TlAlO2 [I4/mcm] | ML-r²SCAN+rVV10 shifted to the HSE06 gap | refractive index for 589 nm light polarised normal to the c axis: 2.38
rhombohedral lithium tantalum vanadium oxide Li8TaV7O24 [R3] | ML-r²SCAN shifted to the HSE06 gap | refractive index for 589 nm light polarised normal to the c axis: 2.22
tetragonal lithium titanium sulfide Li4TiS4 [I-42m] | ML-r²SCAN+rVV10 shifted to the HSE06 gap | refractive index for 589 nm light polarised normal to the c axis: 2.21
tetragonal CrZrGeO6 [P42nm] | ML-r²SCAN+U shifted to the HSE06 gap | refractive index for 589 nm light polarised normal to the c axis: 2.63
tetragonal GeMgS2 [I-42d] | ML-r²SCAN shifted to the HSE06 gap | refractive index for 589 nm light polarised normal to the c axis: 2.82
tetragonal cadmium magnesium oxide CdMg2O4 [I41/amd] | ML-r²SCAN+U shifted to the HSE06 gap | refractive index for 589 nm light polarised normal to the c axis: 1.90
tetragonal titanium nickel bismuth antimonide Ti3Ni4Bi2Sb2 [I-42m] | ML-r²SCAN shifted to the HSE06 gap | refractive index for 589 nm light polarised normal to the c axis: 5.29
tetragonal copper beryllium oxide CuBe3O4 [I-42m] | ML-r²SCAN+U shifted to the HSE06 gap | refractive index for 589 nm light polarised normal to the c axis: 1.89
Ca4Sb2S [I4/mmm] | ML-r²SCAN shifted to the HSE06 gap with spin–orbit coupling | refractive index for 589 nm light polarised normal to the c axis: 3.58
trigonal Hf3AgTe4PO21 [P-31c] | ML-r²SCAN shifted to the HSE06 gap | refractive index for 589 nm light polarised normal to the c axis: 1.86
trigonal lithium gadolinium manganese chloride LiGdMnCl6 [P312] | ML-r²SCAN+rVV10 shifted to the HSE06 gap | refractive index for 589 nm light polarised normal to the c axis: 1.77
Ag2PtCl6 [P-31m] | ML-r²SCAN+rVV10 shifted to the HSE06 gap | refractive index for 589 nm light polarised normal to the c axis: 2.42
Ba2ZnSi2OSe6 [P-421m] | ML-r²SCAN shifted to the HSE06 gap | refractive index for 589 nm light polarised normal to the c axis: 2.32
trigonal calcium zirconium chloride CaZrCl6 [P-31c] | ML-r²SCAN+U+rVV10 shifted to the HSE06 gap | refractive index for 589 nm light polarised normal to the c axis: 1.86
hexagonal BiTeF [P63mc] | ML-r²SCAN+rVV10 shifted to the HSE06 gap | refractive index for 589 nm light polarised normal to the c axis: 3.92
trigonal cesium thallium mercury chloride CsTlHgCl6 [P312] | ML-r²SCAN+rVV10 shifted to the HSE06 gap | refractive index for 589 nm light polarised normal to the c axis: 1.81